# Estimates from a network trained on simulations (not calculations)

At the ML-r2SCAN level, Sr2IrAl [R3m] shows a bulk modulus K of 29 GPa. At the ML-r²SCAN+rVV10 level, K2LiRhCl6 [P-3m1] shows an electron band mass of 1.6 mₑ. According to ML-r²SCAN+U, LaZnFeSnS6 [Pc, #7] has a modulus of rigidity (G) of 20 GPa. At the ML-r²SCAN with HSE06 band edges level, an In dopant on a Cd site (In(Cd)) in ordered Cd0.5Zn0.5SiP2 [I-4, #82] (remark: further charges may be stable) shows a (+/0) charge transition level above the VBM of 2.1 eV.